Machine-learning estimates, not calculations

compound & method & remark & interfacial work of separation [J m-2] \\
\hline
Fm-3m Ag(111) on Pnma CaTiO3(100) & surrogate r2SCAN+rVV10 & this method failed a lab check: work of separation & 0.77 \\
film of ZrRu(110) on LaZn$_5$(11$\bar{2}$1) & surrogate r2SCAN+rVV10 & - & 2.99 \\
film of dinickel germanide (101) on LaCuO$_2$(01$\bar{1}$2) & surrogate r2SCAN+rVV10 & this method failed a lab check: work of separation & 1.2 \\
aluminum(111) coating on rock salt-structured niobium nitride (110) & surrogate r2SCAN+rVV10 & this method has passed no lab check, and failed one on pairs that react & 3.2 \\
C2/m CuAl(11-2) on P42/mnm CrO2(110) & surrogate r2SCAN+rVV10 & - & 2.5 \\
Pmn21 AgCd2GaS4(010) on I4/m Ga2Te5(100) & surrogate r2SCAN+rVV10 & - & 0.38 \\
P63/mmc Cr2AlC(0001) on P-3m1 CaCd2As2(0001) & surrogate r2SCAN+rVV10 & this method failed a lab check: work of separation & 2.46 \\
film of niobium disilicide (10$\bar{1}$0) on SrTl(110) & surrogate r2SCAN+rVV10 & - & 1.81 \\
film of dysprosium(10$\bar{1}$0) on NaTmS$_2$(10$\bar{1}$4) & surrogate r2SCAN+rVV10 & this method failed a lab check: work of separation & 1.43 \\
film of platinum monogermanide (011) on strontium(0001) & surrogate r2SCAN+rVV10 & - & 2.15 \\
tin(100) coating on antifluorite-structured lithium oxide (110) & surrogate r2SCAN+rVV10 & this method failed a lab check: a work of adhesion's change between two substrates & 0.68 \\
film of beryllium oxide (10$\bar{1}$0) on RbTmS$_2$(10$\bar{1}$4) & surrogate r2SCAN+rVV10 & - & 0.87 \\